{"compound": "tetragonal TaTe₄(100)/rhombohedral NiS(11-20) interface", "method": "ML-r2SCAN+rVV10", "remark": "this method failed a lab check", "ideal work of separation [J m-2]": 0.53}
{"compound": "Sr₂Ni₄Ca₃Sb", "space_group": "P-4m2, No. 115", "method": "ML-DFT (r2SCAN)", "ΔH_f [eV per atom]": -0.20}
{"compound": "Pt2TiAl", "space_group": "Pmmm", "system": "(111) surface", "method": "ML-DFT (r2SCAN)", "surface energy γ [J m-2]": 1.72}
{"compound": "Ra₃SO₆", "space_group": "R-3, No. 148", "method": "ML-DFT (r2SCAN)", "CBM effective mass [m_e]": 0.44}
{"compound": "Y6CrZn5", "space_group": "Cmmm", "system": "(021) surface", "method": "ML-DFT (PBEsol)", "surface energy γ [J m-2]": 1.32}
{"compound": "La12U3TeO28", "space_group": "Cmm2", "method": "ML-DFT (r2SCAN)", "estimated electronic band gap [eV]": 0.63}
{"compound": "Li₃PdRh₃(107) surface", "space_group": "I4mm, No. 107", "method": "an ML model of the study of adsorption in HSE06+D4 (starting from r2SCAN's structures)", "CO adsorption energy (HSE06+D4) [eV]": -2.67}
{"compound": "Ba₇AlTa₁₆O₄₈", "space_group": "P1, No. 1", "method": "ML-DFT (r2SCAN)", "optical permittivity ε_opt": 4.27}